Estimates for ideal, clean interfaces

{"formula": "Zr5Si3(10-10)/CaSO4(001) interface", "xc": "ML-predicted r2SCAN+rVV10", "remark": "this method failed a lab check: work of separation", "interfacial work of separation [J m-2]": 0.96}
{"formula": "Pmmn Cu3Al(100) on R-3m Bi3Se4(0001)", "xc": "ML-predicted r2SCAN+rVV10", "interfacial work of separation [J m-2]": 0.83}
{"formula": "K(111)/Ni(100) interface", "xc": "ML-predicted r2SCAN+rVV10", "interfacial work of separation [J m-2]": 1.23}
{"formula": "Li(111)/MoSe2(0001) interface", "xc": "ML-predicted r2SCAN+rVV10", "remark": "this method failed a lab check: work of separation", "interfacial work of separation [J m-2]": 0.92}